Estimates, from a fitted model

# ML-estimated thermal conductivity [W/(cm K)]; ML-estimated elastic modulus E [gigapascals]; ML-estimated formation enthalpy [eV/atom]; ML-estimated highest phonon frequency [cm⁻¹]
GaCsGeTe4 | 0.008 24 -0.55 270
CrTe3Mo | 0.024 65 -0.34 270
CrMgZn [F-43m] | 0.13 110 -0.04 280
GaGeTe3 | 0.010 41 -0.27 300
BiTeBr0.8I0.2O3 | 0.0072 48 -1.1 660
Ca0.9Fe0.1MoO4 | 0.032 90 -2.6 890
ZnSnP0.81As1.19 [I-42d] | 0.033 90 -0.28 340
Nb0.9Ta0.1C0.94 | 0.46 480 -0.73 620
Mo0.52Ta0.48S2 | 0.11 90 -1.1 430
Ca1.008Mg0.984Fe0.005Mn0.003C1.98N0.02O6 | 0.061 120 -2.4 1500
NaAg9Te5 | 0.0022 33 -0.20 190
CoGa2 | 0.35 180 -0.26 290
Cd3Ho4C3O15 | 0.024 120 -2.5 1400
BaO0.7Se0.3 | 0.019 68 -2.7 340
LiY0.95Er0.05F4 | 0.051 90 -4.1 470
Ag9In3Tl4Te6Se5 | 0.0024 34 -0.29 190
KCuS | 0.021 44 -0.9 300
Bi3Eu4 [I-43d] | 0.011 51 -1.1 120
iron(III) iodide (FeI3) [Cmcm] | 0.011 20 -0.30 220
CuSrO | 0.026 100 -1.7 440
Hg2Cu3Se5 | 0.012 47 -0.20 210
Ga2Cu0.1Ni0.9O4 | 0.060 200 -2.0 750
EuKTe2 | 0.016 32 -1.5 140
ZrS0.87Se1.13 [P-3m1] | 0.062 60 -1.6 320